Estimates for ideal, clean interfaces

At the ML-estimated r2SCAN+rVV10 level, CsAgO(110) grown on CsF(100) shows a work of separation of 0.23 J/m².
According to ML-estimated r2SCAN+rVV10, NbIr<sub>3</sub>(111) grown on V<sub>5</sub>Si<sub>3</sub>(110) has a work of separation of 5.44 J/m².
According to ML-estimated r2SCAN+rVV10, Li<sub>2</sub>O(111) grown on hexagonal CdS(0001)B has a work of separation of 0.74 J/m².
At the ML-estimated r2SCAN+rVV10 level, LaPt<sub>2</sub>(111) grown on CaMg<sub>2</sub>Sb<sub>2</sub>(0001) (remark: this method failed a lab check: work of separation) shows a work of separation of 1.61 J/m².
According to ML-estimated r2SCAN+rVV10, P63/mmc PtSb(10-11) on R-3m RbHoSe2(11-20) (remark: this method failed a lab check: work of separation) has a work of separation of 1.05 J/m².
According to ML-estimated r2SCAN+rVV10, Immm V3B4(112) on Pmmn TaNi3(010) has a work of separation of 4.69 J/m².
At the ML-estimated r2SCAN+rVV10 level, the interface between Zr(0001) and SnO2-terminated BaSnO<sub>3</sub>(001) (cubic perovskite structure) (remark: this method failed a lab check: a work of adhesion's change between two substrates) shows a work of separation of 3.78 J/m².
At the ML-estimated r2SCAN+rVV10 level, Cmc21 BaMgF4(010) on I4mm BaSrTi2O6(100) [perovskite (110)] shows a work of separation of 0.78 J/m².